Approximate values from a learned model for materials that may not exist.

When ZnFe2GeO6 (C2/c) is calculated with ML-r²SCAN+U and HSE06, the high-frequency relative permittivity is 3.8.

We ran an ML model of a dielectric-dependent hybrid+SOC on the interface of Ba0.5Sr0.5HfO3 with KNbO3 on a (001) K0.5Ag0.5NbO3 substrate (remark: this method failed a lab check) and found that its barrier height for holes going from Ba0.5Sr0.5HfO3 to KNbO3 is -0.3 eV.

We ran ML-DFT-r2SCAN on Pb2Ti3O8 (lead titanium oxide) (C2/m) and found that its effective mass of holes is 0.6 m₀.

When a film of TaB2 on GaN(0001) is calculated with ML-r²SCAN with HSE06 band edges (remark: this method failed a lab check), the electron Schottky barrier is 1.6 eV.

When amorphous Nd0.5Hf0.5O1.5N0.17 on GaN is calculated with ML-r²SCAN with hybrid band edges (remark: a learned potential made the glass; this method failed a lab check; 4f levels left out), the conduction band offset (CBO, Nd0.5Hf0.5O1.5N0.17 minus GaN) is 1.6 eV.

We ran ML-DFT-r2SCAN on the (0 0 1) face of Pd-Cu-Ta compound Pd5Cu2Ta (Pbam) and found that its specific surface energy is 1.7 J/m².

When amorphous Co57P35Y8 is calculated with ML-DFT-r2SCAN (remark: a learned potential made the glass; the modulus is about 15% above a fully relaxed glass's), the E-modulus is 161 GPa.

When Rb10MoP14O3SI2 (P1) is calculated with ML-DD-r²SCANH with spin-orbit coupling, the predicted VBM–CBM gap is 2.4 eV.

We ran ML-DFT-r2SCAN on the Li-V-Sn compound LiV6Sn6 (P6/mmm) and found that its predicted VBM–CBM gap is 0.0 eV.

When the interface of β-(Al0.25Ga0.75)2O3 with β-(In0.25Ga0.75)2O3 on a (001) β-Ga2O3 substrate is calculated with an ML model of a dielectric-dependent hybrid+SOC (remark: this method failed a lab check), the barrier height for electrons going from β-Al0.5Ga1.5O3 to β-In0.5Ga1.5O3 is -0.7 eV.

When a film of VIr on AlN(10-10) is calculated with ML-DFT-r2SCAN, the interfacial energy per unit area (γ_int) is 2.5 J/m².

We ran ML-DFT-r2SCAN on the (0 0 1) face of Zr-Cu-Sn compound Zr2Cu2Sn (P4/mbm) and found that its specific surface energy is 1.8 J/m².